Approximate values: calculated results with some random noise added.

The metastable E(1−/2−) - E_VBM for silicon substituting for hafnium next to a hafnium vacancy (SiHf–VHf) in polar orthorhombic hafnium(IV) oxide (Pca2₁, no. 29) (remark: the host may rearrange around Si_Hf–v_Hf(-2)), according to approximate r²SCAN, is about 1.26 eV.
Approximate HSE06 puts the metastable E(1+/0) - E_VBM for fluorine substituting for oxygen next to a native oxygen interstitial (F_O–Oᵢ) in α-aluminum(III) oxide (R3̄c, no. 167) (remark: the host may rearrange around F_O–O_i(+1); F_O–O_i(0) has rearranged away from the named sites) at 3.9 eV.
Approximate HSE06 puts the metastable E(1+/0) - E_VBM for Ga on Al's site next to a vacancy of O in alpha-Al2O3 (R-3c) at 3.03 eV.
Modelling nitrogen substituting for oxygen next to an indium vacancy (NO–VIn) in indium gallium zinc oxide (P2/m, no. 10, ordered alloy) with approximate HSE06, one finds that the metastable E(1−/2−) - E_VBM is 2.73 eV.
The approximate PBE0 metastable E(2−/3−) - E_VBM for lanthanum substituting for zirconium next to an oxygen vacancy (LaZr–VO) in ordered Hf₀.₅Zr₀.₅O₂ (Pc, no. 7, ordered alloy) is about 5.1 eV.
Going by approximate HSE06, the metastable E(4+/3+) - E_VBM for carbon substituting for oxygen next to zirconium substituting for indium (CO–ZrIn) in bixbyite diindium trioxide (Ia3̄, no. 206) should be about 2.25 eV.
If you need the metastable E(3+/2+) - E_VBM for N on O's site next to a vacancy of Zn in wurtzite ZnO (P63mc) (remark: N_O–v_Zn(+3) can rearrange into a lower defect; N_O–v_Zn can rearrange into a lower defect), approximate HSE06 gives about 1.61 eV.
Evaluating the metastable E(1+/0) - E_VBM for nitrogen substituting for oxygen next to a zinc vacancy (NO–VZn) in indium gallium zinc oxide (P2/m, no. 10, ordered alloy) (remark: the host may rearrange around N_O–v_Zn(+1); the host may rearrange around N_O–v_Zn(0); N_O–v_Zn can rearrange into a lower defect) with approximate r²SCAN gives about 1.44 eV.
System: scandium substituting for gallium next to a native gallium interstitial (Sc_Ga–Gaᵢ) in wurtzite gallium mononitride (remark: the host may rearrange around Sc_Ga–Ga_i(0); the host may rearrange around Sc_Ga–Ga_i(-1)); functional: approximate r²SCAN; metastable E(0/1−) - E_VBM: about 2.17 eV.
